crystal; method; remark; result
junction between In₀.₂₅Al₀.₃₇₅Ga₀.₃₇₅Sb and Ga₀.₃₁₂₅Al₀.₆₈₇₅Sb grown on InAs(110); ML-HSE06 + spin-orbit coupling; this method failed a lab check; conduction-band edge of Al₀.₆₈₇₅Ga₀.₃₁₂₅Sb above that of In₀.₂₅Al₀.₃₇₅Ga₀.₃₇₅Sb 0.1 eV
junction between AlSb₀.₇₅As₀.₂₅ and In₀.₁₈₇₅Al₀.₈₁₂₅As₀.₇₅Sb₀.₂₅ grown on InAs(110); ML-HSE06 + spin-orbit coupling; this method failed a lab check; conduction-band edge of In₀.₁₈₇₅Al₀.₈₁₂₅As₀.₇₅Sb₀.₂₅ above that of AlAs₀.₂₅Sb₀.₇₅ -0.4 eV
junction between Al₀.₁₂₅In₀.₈₇₅As and In₀.₈₇₅Al₀.₁₂₅As₀.₃₇₅P₀.₆₂₅ grown on InP(001); ML-HSE06 + spin-orbit coupling; this method failed a lab check; conduction-band edge of In₀.₈₇₅Al₀.₁₂₅As₀.₃₇₅P₀.₆₂₅ above that of In₀.₈₇₅Al₀.₁₂₅As 0.3 eV
junction between Ge₀.₃₇₅Si₀.₆₂₅ and Ge₀.₁₈₇₅Si₀.₈₁₂₅ grown on Si₀.₇₅Ge₀.₂₅(001); ML-HSE06 + spin-orbit coupling; this method failed a lab check; conduction-band edge of Si₀.₈₁₂₅Ge₀.₁₈₇₅ above that of Si₀.₆₂₅Ge₀.₃₇₅ -0.1 eV